Approximate values from a learned model (not simulated directly)

According to ML-DFT (r2SCAN), TaCuGeGa in F-43m has a predicted bandgap of 0.00 eV. According to ML-DFT (r2SCAN), the (01-12) surface plane of Sr6PdGe2 in R-3m has a work function φ of 2.41 eV. At the ML-hybrid DFT (HSE06) level, EuGe2Sb2 in P-3m1 shows a predicted bandgap of 0.00 eV. According to ML-r²SCAN with HSE06 band edges, Ti_Mg in MgSe in Fm-3m (remark: further charges may be stable) has a charge-state transition level (1+/0) referenced to the VBM of 1.42 eV. At the ML-r²SCAN+rVV10 level, glassy HfTaSiOx (Hf:Ta:Si = 48:40:12) (remark: a learned potential made the glass) shows an elastic modulus of 110 GPa. At the ML-DFT (r2SCAN) level, the (20-3) surface plane of Y6Hf12Ga4C9 in C2/m shows a γ_surf of 1.81 J/m2. At the ML-hybrid DFT (HSE06) level, ordered MgTe0.2S0.8 in P3m1 shows a predicted bandgap of 1.70 eV. At the ML-HSE06 + spin-orbit coupling level, the interface of InxGa1−xAs (x = 0.25) with AlAs on In0.375Ga0.625As(001) (remark: this method failed a lab check) shows a conduction band lineup (AlAs measured from In0.25Ga0.75As) of 0.49 eV. At the ML-r²SCAN+rVV10 level, neutral V_Se in Sc2GeSe in Cmcm (Se-rich regime) shows a formation energy of 4.53 eV. According to an ML model of a dielectric-dependent hybrid + spin-orbit coupling, the interface of KTaxNb1−xO3 (x = 0.75) with LaxY1−xScO3 (x = 0.5) on PbZr0.5Sn0.5O3(001) (remark: this method failed a lab check) has a conduction band lineup (La0.5Y0.5ScO3 measured from KTa0.75Nb0.25O3) of 2.61 eV. According to ML-r²SCAN+U, Ba2CrVO6 in P63/mmc has a shear modulus of 80 GPa. At the ML-r²SCAN with HSE06 band edges level, Zr5Pb3 on Si(111), with segregated Ga (remark: this method failed a lab check) shows a φ_Bn of 0.39 eV. At the ML-r²SCAN+U and HSE06 level, h-LiMnBO3 shows a static k value of 7.1. According to ML-hybrid DFT (HSE06), the (11-20) surface of Mg8Zn3HgTe12 in P61 (from the bulk band edges) has an ionisation energy of 6.01 eV. According to ML-DFT (r2SCAN), Ca2Pd3Sn in R-3m has a compression modulus of 91 GPa. According to ML-DFT (r2SCAN), a dilute Ba solute in Zr in P63/mmc has an enthalpy of dissolution of the solute from its elemental form of 2.42 eV. At the ML-RPBE level, the (0001) surface of Mg8Zr4GaAg2Mo2 in P63/mmc shows a RPBE-calculated adsorption energy E_ads for CO of -1.26 eV. According to ML-r²SCAN+rVV10 with HSE06 band edges, the monoclinic Cu2GeS3(010)/rhombohedral AlF3(10-14) heterointerface has a valence band lineup (Cu2GeS3 measured from AlF3) of 6.50 eV. According to ML-DFT (r2SCAN), the (10-13) surface plane of Zr2SnO2 in P3m1 has a γ_surf of 0.97 J/m2. At the ML-HSE06 on a learned potential's paths level, S diffusion via vacancies in Sb2S3 in Cmc2_1 (ion charge: -2, path: the easiest) shows a migration energy barrier of 0.62 eV. According to an ML model of a dielectric-dependent hybrid + spin-orbit coupling, the interface of β-(InxGa1−x)2O3 (x = 0.125) with β-(AlxIn1−x)2O3 (x = 0.75) on β-Al0.5Ga1.5O3(001) (remark: this method failed a lab check) has a conduction band lineup (β-Al1.5In0.5O3 measured from β-In0.25Ga1.75O3) of 0.96 eV. At the ML-DFT (r2SCAN) level, the (11-22) surface plane of NbInAu in P-62c shows a r²SCAN adsorption energy of F of -1.90 eV. At the ML model of a dielectric-dependent hybrid + spin-orbit coupling level, the interface of β-(AlxGa1−x)2O3 (x = 0.125) with β-Al0.25In0.5Ga1.25O3 on β-AlGaO3(−201) (remark: this method failed a lab check) shows a conduction band lineup (β-Al0.25In0.5Ga1.25O3 measured from β-Al0.25Ga1.75O3) of -0.34 eV. According to ML-DFT (r2SCAN), Na6Be3(BO3)4 in R3c has a predicted bandgap of 4.48 eV.